crystal  symmetry  case  functional  remark  result
hexagonal ScCo6Ge6  P6/mmm, hexagonal  -  ML-PBEsol  -  E_f -0.40 eV atom⁻¹
orthorhombic CaCuZn2  Cmcm, orthorhombic  -  ML-r²SCAN  -  bulk resistivity at room temperature 14.9 μΩ cm
monoclinic K3BeAlAsP11  P2_1/c, monoclinic  zinc dopant on a phosphorus site (Zn_{P})  an ML model of the study of a defect (r2SCAN, against HSE06's band edges)  further charges may be stable  defect formation energy E_f (EF at midgap, most favorable chemical potentials) 2.01 eV
tetragonal Y2CoCuC(210) slab  P4/mmm, tetragonal  -  an ML model of the study of adsorption in HSE06 (starting from r2SCAN's structures)  -  HSE06 adsorption energy of Cl -2.84 eV
orthorhombic MnCrFeN  Pmm2, orthorhombic  -  ML-r²SCAN  -  estimated band-gap energy 0.00 eV
non-crystalline Ta22.2Ti6.4Mg5O52.4N13.9  -  -  ML-r²SCAN  a learned potential made the glass  formation energy per atom -2.42 eV atom⁻¹
orthorhombic Li2PdBr6  Fmmm, orthorhombic  -  ML-r2SCAN+rVV10  -  estimated band-gap energy 0.78 eV
amorphous SiO2/HfO2 with a mixed-oxide dipole layer (75% Ac, 25% Zr)  -  -  ML-r²SCAN  a learned potential made the glass; this method failed a lab check; the HfO2 is largely crystalline  Vth change -0.507 V
Nb3ZrS3  R-3  -  ML-r²SCAN  -  E_f -1.12 eV atom⁻¹
ZnS0.5Te0.5/In0.6875Al0.3125P on GaAs(001)  -  -  ML-HSE06 + spin-orbit coupling  this method failed a lab check  electron barrier from ZnS0.5Te0.5 into In0.6875Al0.3125P -0.19 eV
rhombohedral ScZrN2  R-3m, rhombohedral  neutral missing nitrogen atom (v_{N}), nitrogen-rich environment  ML-r²SCAN  -  defect formation energy 4.23 eV
monoclinic Cs3Cd2VS6(20-1) slab  C2/c, monoclinic  -  ML-r²SCAN  -  surface energy 0.18 J/m^2